Machine-learning estimates, not calculations

P6/mmm ZrB2(0001) on I4/mcm Ir3Si(101) by ML-estimated r2SCAN+rVV10 -> work of separation 6.4 J/m²
film of Ag(110) [Fm-3m] on KErS2(10-14) [R-3m] by ML-estimated r2SCAN+rVV10 (remark: this method failed a lab check: work of separation) -> work of separation 1 J/m²
P63/mmc Ti2AlC(0001) on Fm-3m Cu(100) by ML-estimated r2SCAN+rVV10 -> work of separation 4.4 J/m²
film of Cr(100) [Im-3m] on LaInO3(110) [Pnma] by ML-estimated r2SCAN+rVV10 (remark: this method failed a lab check: work of separation) -> work of separation 2 J/m²
film of TaB(010) [Cmcm] on Sr3SnO(100) [Pm-3m] by ML-estimated r2SCAN+rVV10 -> work of separation 2.2 J/m²
film of NbRu(111) [P4/mmm] on Gd2BiO2(101) [I4/mmm] by ML-estimated r2SCAN+rVV10 -> work of separation 2.7 J/m²
R-3m RbNdO2(0001) on P3121 BeF2(01-11) by ML-estimated r2SCAN+rVV10 -> work of separation 0.5 J/m²
Sr(111)/RuO2(101) (rutile type) by ML-estimated r2SCAN+rVV10 (remark: this method has passed no lab check, and failed one on pairs that react) -> work of separation 2.8 J/m²
film of RbSmO2(10-14) [R-3m] on MoO3(100) [Pnma] by ML-estimated r2SCAN+rVV10 -> work of separation 1.1 J/m²
P6/mmm ThNi2(0001) on Fm-3m YH2(111) by ML-estimated r2SCAN+rVV10 -> work of separation 2.7 J/m²
film of NiS(02-21) [R3m] on Bi2GeTe4(0001) [R-3m] by ML-estimated r2SCAN+rVV10 (remark: this method failed a lab check: work of separation) -> work of separation 0.3 J/m²
CoAl(110)/TiAl-ended Ti3AlN(001) (antiperovskite type) by ML-estimated r2SCAN+rVV10 (remark: this method has passed no lab check, and failed one on pairs that react) -> work of separation 3.5 J/m²
film of InSb(110) [F-43m] on CaZrO3(001) [Pnma] by ML-estimated r2SCAN+rVV10 -> work of separation 0.6 J/m²
Pm-3m TmTl(110) on Immm Ti3B4(001) by ML-estimated r2SCAN+rVV10 -> work of separation 2.5 J/m²
I41/amd TiO2(112) on Fm-3m LaN(100) by ML-estimated r2SCAN+rVV10 -> work of separation 1.2 J/m²
film of YMg(110) [Pm-3m] on CoSi2(111) [Fm-3m] by ML-estimated r2SCAN+rVV10 -> work of separation 3 J/m²
film of C(0001) [P6_3/mmc] on Os(10-11) [P6_3/mmc] by ML-estimated r2SCAN+rVV10 -> work of separation 0.6 J/m²
P63/mmc Ru(0001) on P21/m V2O5(001) by ML-estimated r2SCAN+rVV10 (remark: this method failed a lab check: work of separation) -> work of separation 1.3 J/m²
Al(111)/RuB2(110) (ruthenium diboride type) by ML-estimated r2SCAN+rVV10 (remark: this method has passed no lab check, and failed one on pairs that react) -> work of separation 2.8 J/m²
Al(001) on Ti-ended Ti2AlC(0001) (211 MAX structure) by ML-estimated r2SCAN+rVV10 (remark: this method has passed no lab check, and failed one on pairs that react) -> work of separation 4.1 J/m²
film of Sn(101) [I4_1/amd] on MgPd(111) [Pm-3m] by ML-estimated r2SCAN+rVV10 -> work of separation 2.4 J/m²
film of IrSi(101) [Pnma] on NaH(100) [Fm-3m] by ML-estimated r2SCAN+rVV10 (remark: this method failed a lab check: work of separation) -> work of separation 1 J/m²
Pmn21 WTe2(001) on I4/m CsAgO(110) by ML-estimated r2SCAN+rVV10 (remark: this method failed a lab check: work of separation) -> work of separation 0.4 J/m²
film of Nb3Pt(110) [Pm-3n] on BaMgF4(010) [Cmc2_1] by ML-estimated r2SCAN+rVV10 (remark: this method failed a lab check: work of separation) -> work of separation 1.2 J/m²
P63mc MoN(11-20) on P42/mnm TaO2(100) by ML-estimated r2SCAN+rVV10 -> work of separation 2.6 J/m²
film of TaGe2(10-10) [P6_222] on NdS2(100) [P2_1/c] by ML-estimated r2SCAN+rVV10 (remark: this method failed a lab check: work of separation) -> work of separation 1.5 J/m²
film of BaAgSb(10-10) [P6_3/mmc] on Cs2PtCl6(110) [Fm-3m] by ML-estimated r2SCAN+rVV10 -> work of separation 1 J/m²
I4/mmm Ba2ZnN2(001) on P-42m AgIn5Se8(001) by ML-estimated r2SCAN+rVV10 -> work of separation 0.9 J/m²
film of BaNiF6(11-20) [R-3m] on SiO2(101) [I-42d] by ML-estimated r2SCAN+rVV10 -> work of separation 1.3 J/m²
film of NbC(100) [Fm-3m] on Cd(10-10) [P6_3/mmc] by ML-estimated r2SCAN+rVV10 -> work of separation 1.1 J/m²
film of YSi2(11-20) [P6/mmm] on CaI2(0001) [P-3m1] by ML-estimated r2SCAN+rVV10 (remark: this method failed a lab check: work of separation) -> work of separation 0.3 J/m²
film of Ru(0001) [P6_3/mmc] on Fe(111) [Im-3m] by ML-estimated r2SCAN+rVV10 -> work of separation 4.4 J/m²